Approximate values from a learned model for possibly hypothetical materials (not simulated directly)

CaSc2S4 in Fd-3m / ML-r2SCAN+rVV10 / density: 2.62 g/cm³